Surrogate-model predictions for possibly hypothetical materials (not simulated directly):

[ML-r2SCAN+rVV10] CuPd2Te6 (P-31m, #162): lowest-energy plasmon = 17.7 eV
[ML-r2SCAN meta-GGA] Ru3P4 (P21/m, #11): lowest-energy plasmon = 23.0 eV
[ML-r2SCAN meta-GGA] YSn2 (Cmcm): lowest-energy plasmon = 14.0 eV
[ML-r2SCAN meta-GGA] Ca2SnAl3 (R-3m, #166): lowest-energy plasmon = 13.3 eV
[ML-r2SCAN+rVV10] Ba2SnBi2 (Pmn21, #31): lowest-energy plasmon = 10.2 eV
[ML-r2SCAN meta-GGA] Sc2GaVN2 (P63/mmc, #194): lowest-energy plasmon = 14.1 eV
[ML-r2SCAN meta-GGA] Y3BiO2 (I4/mmm): lowest-energy plasmon = 12.7 eV
[ML-r2SCAN meta-GGA] Mg7Au2 (P-3m1, #164): lowest-energy plasmon = 10.5 eV